ML estimates for possibly hypothetical materials (not first-principles results).

We ran ML-r2SCAN meta-GGA on Sc11Ga3B3Ir8Ru6 [Cmmm] and found that its cohesive energy including spin-orbit coupling is 5.98 eV per atom.